Surrogate-model predictions for materials that may not exist (not first-principles results).

| Compound | Space group | Method | ρ<sub>0λ</sub> along the best axis [×10⁻¹⁶ Ω m²] |
|---|---|---|---|
| Ti<sub>5</sub>ScSi<sub>3</sub> | P6<sub>3</sub>/mcm, no. 193 | ML-r2SCAN | 13.0 |
| TiAuGaV | Pmmm, no. 47 | ML-r2SCAN | 17.0 |